Estimated by a model fitted to DFT

4H-silicon carbide, defect pair of a Na-on-C substitution and a Zn-on-Si substitution (Na_{C}–Zn_{Si}) by ML-HSE06 (remark: shallow levels aren't counted) => (0/+1) donor level above the valence band 1.2 eV
HfZrO4 (HZO) [Pc, monoclinic], defect pair of a C-on-Hf substitution and a Li-on-Hf substitution (C_{Hf}–Li_{Hf}), ordered alloy by surrogate HSE06 (remark: shallow levels aren't counted) => (+1/+2) double donor level above the valence band 0.81 eV
HfO2 [Pca21], In on Hf's site next to Ta on Hf's site by ML-predicted HSE06 (remark: shallow levels aren't counted) => (-6/-5) transition level above the valence band 5.82 eV
tetragonal germania, defect pair of Cl at an interstitial site and F at an interstitial site (Cl_{i}–F_{i}) by surrogate HSE06 (remark: shallow levels aren't counted) => (-2/0) transition level above the valence band 3.4 eV
rhombohedral perovskite LAO, defect pair of an In-on-La substitution and Ni at an interstitial site (In_{La}–Ni_{i}) by ML-predicted HSE06 (remark: shallow levels aren't counted) => (+3/+4) transition level above the valence band 0.72 eV
quartz (silica) [P3221, trigonal], defect pair of a N-on-O substitution and a vacant Si site (N_{O}–Va_{Si}) by surrogate HSE06 (remark: shallow levels aren't counted) => (-3/-1) transition level above the valence band 5.39 eV
hexagonal lanthana [P-3m1, trigonal], defect pair of a Ga-on-La substitution and a Ge-on-La substitution (Ga_{La}–Ge_{La}) by ML-predicted HSE06 (remark: shallow levels aren't counted) => (+1/+2) double donor level above the valence band 0.48 eV
diamond cubic Si [Fd-3m], interstitial Cu next to interstitial Cu by ML-estimated HSE06 (remark: shallow levels aren't counted) => (0/+1) donor level above the valence band 0.67 eV
rutile SnO2 [P42/mnm], P on Sn's site next to a vacancy of Sn by estimated HSE06 (remark: shallow levels aren't counted) => (0/+1) donor level above the valence band 1.51 eV
germanium-I, defect pair of Au on a lattice site and C on a lattice site (Au_{Ge}–C_{Ge}) by estimated HSE06 (remark: shallow levels aren't counted) => (-2/-1) double acceptor level above the valence band 0.67 eV
beta-silicon nitride [P63/m, hexagonal], defect pair of an Al-on-Si substitution and C at an interstitial site (Al_{Si}–C_{i}) by ML-predicted HSE06 (remark: shallow levels aren't counted) => (-2/-1) double acceptor level above the valence band 4.22 eV
zinc-blende AlAs [F-43m], O on As's site next to Sc on Al's site by estimated HSE06 (remark: shallow levels aren't counted) => acceptor ionization energy (-1/0) 1.33 eV
B4 zinc oxide, defect pair of a Fe-on-Zn substitution and Be at an interstitial site (Fe_{Zn}–Be_{i}) by ML-HSE06 (remark: shallow levels aren't counted) => (+2/+3) triple donor level above the valence band 0.56 eV
molybdenite (molybdenum disulphide) [P63/mmc, hexagonal], defect pair of a Mg-on-Mo substitution and H at an interstitial site (Mg_{Mo}–H_{i}) by surrogate HSE06 (remark: shallow levels aren't counted) => (-2/-1) double acceptor level above the valence band 1 eV
α-aluminum oxide [R-3c, rhombohedral], defect pair of an As-on-O substitution and a vacant O site (As_{O}–Va_{O}) by estimated HSE06 (remark: shallow levels aren't counted) => (+2/+3) triple donor level above the valence band 1.85 eV
wurtzite GaN [P63mc], Be on Ga's site next to interstitial N by ML-HSE06 (remark: shallow levels aren't counted) => (+1/+2) double donor level above the valence band 0.87 eV